Surrogate-model predictions

## wurtzite ZnO (P63mc), complex of a single S atom replacing O and interstitial Co at nearest-neighbour separation
surrogate HSE06 results
pair binding energy (S_O(0) + Co_i(+2) → S_O–Co_i(+2)): 0.08 eV

## α-quartz SiO2 (P3221), Be on the Si sublattice next to the P-on-Si substitution
estimated HSE06 results
fixed-charge binding energy for Be_Si(-1) + P_Si(+1) → Be_Si–P_Si(0): 1.54 eV

## zinc-blende GaP, Ti_Ga substitutional defect in the first coordination shell of one C atom in place of a host P atom
surrogate HSE06 results
energy lowering upon pairing, C_P(-1) + Ti_Ga(0) → C_P–Ti_Ga(-1): 0.07 eV

## cubic Y2O3, Li_Y-Zn_Y complex
surrogate HSE06 results
complex binding energy for total charge -1: 1.05 eV

## wurtzite AlN (P63mc), K on Al's site next to Si on Al's site
surrogate HSE06 results
reaction energy gain for K_Al(+1) + Si_Al(+1) → K_Al–Si_Al(+2): 0.2 eV

## diamond-cubic Ge (Fd-3m), one Cl atom in place of a host Ge atom directly beside interstitial F
ML-predicted HSE06 results
binding energy for E_F pinned at mid-gap: 1.45 eV

## 4H-SiC, substitutional Sc on the C site immediately neighbouring Te on the C sublattice
ML-estimated HSE06 results
binding energy (positive if they attract) (between neutral defects): 1.53 eV

## ZrSiO4 (I41/amd), Lu on Zr's site next to Sb on Si's site
estimated HSE06 results
binding energy, neutral complex from neutral partners: 5.17 eV

## bulk 2H-MoS2, B_Mo substitution next to substitutional Te on the S sublattice
estimated HSE06 results
reaction energy gain for B_Mo(-1) + Te_S(0) → B_Mo–Te_S(-1): 0.73 eV

## zinc-blende GaAs, Re on Ga's site next to interstitial Li
estimated HSE06 results
charge-neutral pair binding energy: 0.61 eV

## α-quartz GeO2 (P3121), sodium atom occupying a germanium site paired with yttrium replacing a germanium atom
ML-predicted HSE06 results
complex binding energy, Na_Ge(-1) + Y_Ge(-1) → Na_Ge–Y_Ge(-2): 0.87 eV

## wurtzite BeO, In-on-Be substitution directly beside substitutional Hf on the Be site
ML-estimated HSE06 results
binding energy (attraction positive) for Hf_Be(+2) + In_Be(+1) → Hf_Be–In_Be(+3): -1.4 eV

## CuAu-I ordered InGaAs2 (P-4m2), Cd_Ga-Zr_In pair, an ordered alloy
ML-estimated HSE06 results
binding energy with pair and constituents neutral: 0.93 eV

## crystalline InGaZnO4, with Ga and Zn ordered in rows, nearest-neighbour pair of the B-on-In substitution and Na on the Ga sublattice
ML-estimated HSE06 results
fixed-charge binding energy (q = 0): 1.08 eV

## cuprite (Cu2O), Cd_Cu-Be_i complex
ML-predicted HSE06 results
binding energy at E_F = mid-gap: 0.23 eV

## baddeleyite (ZrO2), complex of the Na_Zr substitutional defect and substitutional Cu on the Zr site at nearest-neighbour separation
estimated HSE06 results
complex binding energy, Cu_Zr(-2) + Na_Zr(-3) → Cu_Zr–Na_Zr(-5): -0.52 eV